| crystal | theory | free energy change per solute atom on segregation from the bulk to grain boundaries [eV] |
|---|---|---|
| Pt(Bi) alloy at 650 K | ML-r2SCAN | -0.70 |
| Pt(Pb) alloy at 550 K | ML-r2SCAN | -0.59 |
| Pd in Al at 550 K | ML-r2SCAN | -0.38 |
| Ag(Zn) alloy at 600 K | ML-r2SCAN | -0.14 |
| O in Al at 500 K | ML-r2SCAN | -0.34 |
| Ti(Br) alloy at 850 K | ML-r2SCAN | -0.53 |
| Cu(Re) alloy at 750 K | ML-r2SCAN | -0.26 |
| Ta(Rh) alloy at 500 K | ML-r2SCAN | -0.61 |
| Mo(Cl) alloy at 750 K | ML-r2SCAN | -2.22 |
| Ni(La) alloy at 800 K | ML-r2SCAN | -2.19 |
| Al(Zr) alloy at 400 K | ML-r2SCAN | -0.47 |
| Sn in hcp Co at 600 K | ML-r2SCAN | -0.56 |
| Ag(Cl) alloy at 550 K | ML-r2SCAN | -0.50 |
| Zn in Ir at 400 K | ML-r2SCAN | -0.34 |
| Tl in Ni at 450 K | ML-r2SCAN | -0.99 |
| Ru(Al) alloy at 900 K | ML-r2SCAN | -0.36 |
| Pt(F) alloy at 500 K | ML-r2SCAN | -0.66 |
| Ru(K) alloy at 550 K | ML-r2SCAN | -1.74 |
| Co(Rh) alloy at 650 K | ML-r2SCAN | -0.23 |
| Hg in Ag at 550 K | ML-r2SCAN | -0.14 |
| Br dissolved in Co (hcp) at 550 K | ML-r2SCAN | -1.12 |
| Rh(Ta) alloy at 750 K | ML-r2SCAN | -0.18 |
| As in Cu at 500 K | ML-r2SCAN | -0.62 |